Surrogate-model predictions

| crystal | space group | case | functional | remark | result |
|---|---|---|---|---|---|
| β-Ga2O3 | - | mobile interstitial Pd, q = +4 | ML-r2SCAN | - | migration energy 1.38 eV |
| diamond (C) | - | Sc on the C sublattice as a nearest neighbour of C at an interstitial site | ML-HSE06 | shallow levels aren't counted | -1/-2 level, VBM-referenced 4.72 eV |
| zinc-blende AlAs | F-43m | Hf occupying one Al site adjacent to a single C atom replacing Al | ML-predicted HSE06 | - | binding energy at E_F = mid-gap -0.13 eV |
| Ta | Im-3m | H_Ta–V_Ta complex, bcc | surrogate r2SCAN | - | long-range migration barrier 0.75 eV |
| WSe2 | - | interstitial Cr atoms, q = +2, bulk 2H | surrogate r2SCAN | - | migration barrier 1.03 eV |
| 4H-SiC | - | Be_C-Ga_Si pair | surrogate HSE06 | - | stabilization energy of the pair in Be_C(-1) + Ga_Si(-1) → Be_C–Ga_Si(-2) -0.24 eV |
| HfZrO4 | Pc | Fe in place of one Zr atom next to La replacing a Zr atom, an ordered alloy | ML-estimated HSE06 | - | binding energy (positive if they attract) (Fe_Zr(0) + La_Zr(-1) → Fe_Zr–La_Zr(-1)) 0.37 eV |
| fluorite CeO2 | - | Lu_Ce substitutional defect and Sn substituting for Ce on neighbouring sites | ML-estimated HSE06 | - | charge-conserving binding energy for Lu_Ce(+1) + Sn_Ce(0) → Lu_Ce–Sn_Ce(+1) 0.51 eV |
| monoclinic ZrO2 | P21/c | Be_i-N_i complex | estimated HSE06 | - | complex binding energy for total charge +5 -0.58 eV |
| orthorhombic Si2N2O | - | Mg_Si-O_i pair | ML-predicted HSE06 | shallow levels aren't counted | transition level above valence band (0/-1) 1.45 eV |
| CaF2 | Fm-3m | Br interstitial, q = +1, fluorite-type | surrogate HSE06 | - | long-range migration barrier 1.18 eV |
| wurtzite GaN | - | single Sc atom replacing Ga in the first coordination shell of an interstitial Cu atom | ML-estimated HSE06 | - | complex binding energy for total charge +1 0.32 eV |
| silicon | - | nearest-neighbour configuration of Sn occupying one Si site and substitutional Pd on the Si site | ML-estimated HSE06 | shallow levels aren't counted | ε(+2/+1) measured down from the conduction band edge 1.09 eV |
| Au | Fm-3m | Ag substituting Au and migrating via a Au vacancy, fcc | ML-estimated r2SCAN | - | migration barrier 0.78 eV |
| MgO | Fm-3m | F_O-Mn_i pair | surrogate HSE06 | - | Fermi-level-dependent binding energy at the valence band's top -1.65 eV |
| germanium | - | Al_Ge substitution next to interstitial carbon | estimated HSE06 | - | complex binding energy for total charge 0 0.9 eV |
| rhombohedral LaAlO3 | - | nearest-neighbor pair of Na replacing a La atom and Mg replacing a La atom | surrogate HSE06 | - | binding energy of the pair in charge state 0 0.9 eV |
| monoclinic HfO2 | - | Fe on Hf's site next to Ta on Hf's site | estimated HSE06 | - | binding energy (positive if they attract) (Fe_Hf(+1) + Ta_Hf(+1) → Fe_Hf–Ta_Hf(+2)) -0.18 eV |
| wurtzite AlN | P63mc | W-on-Al substitution with Ag at a site normally held by Al as its nearest neighbour | surrogate HSE06 | - | binding energy (positive if they attract) (Fermi level at mid-gap) 1.85 eV |
| ZnS | F-43m | Sb in interstitial configuration in the +2 charge state, zinc-blende | ML-estimated r2SCAN | - | kinetic barrier to long-range diffusion 0.98 eV |
| beta-Si3N4 | - | Be_Si-Zn_Si complex | ML-estimated HSE06 | - | fixed-charge binding energy for Be_Si(-1) + Zn_Si(-1) → Be_Si–Zn_Si(-2) 0.12 eV |
| bixbyite In2O3 | Ia-3 | W_In-Cu_i pair | ML-estimated HSE06 | shallow levels aren't counted | transition level below conduction band (+5/+4) 2.08 eV |
| TiO2 | P42/mnm | Ga_O-V_O pair carrying total charge +1, rutile | ML-estimated r2SCAN | - | kinetic barrier to long-range diffusion 2.05 eV |
| 2H-WS2 | P63/mmc | Ni on W's site next to interstitial Na | ML-estimated HSE06 | shallow levels aren't counted | ε(+1/0) above the valence band maximum 0.04 eV |
| cubic BAs | F-43m | N on the As sublattice directly beside Sr on the B sublattice | surrogate HSE06 | - | binding energy of the 0 complex 1.82 eV |
| CuAu-I ordered InGaAs2 | - | As interstitial next to Mg occupying one Ga site, an ordered alloy | ML-estimated HSE06 | - | neutral complex dissociation energy 1.3 eV |
| α-quartz SiO2 | - | nearest-neighbour pair of Sc substituting for Si and Te at a site normally held by O | surrogate HSE06 | shallow levels aren't counted | ε(+2/+1) − E_V 1.15 eV |
| CdTe | F-43m | S migration by the vacancy mechanism, zinc-blende, on Te's site, paired with a vacancy of Te, charge +1 | ML-predicted r2SCAN | - | kinetic barrier to long-range diffusion 1.41 eV |
| Al2O3 | - | W on Al moving with a neighbouring V_Al in the 0 charge state, θ-phase | ML-r2SCAN | - | energy barrier for diffusion (excluding formation) 3.04 eV |
| zinc-blende InP | F-43m | Ga in place of one In atom next to a V_P vacancy | ML-predicted HSE06 | shallow levels aren't counted | transition level above valence band (+3/+1) 0.25 eV |
| wurtzite BeO | - | interstitial Zr atoms in the +2 charge state | ML-r2SCAN | - | migration energy 1.5 eV |
| ZrSiO4 | I41/amd | Ni occupying one Si site in the first coordination shell of Zn occupying one Si site | ML-HSE06 | shallow levels aren't counted | ε(+2/+1) referenced to the valence band edge 0.19 eV |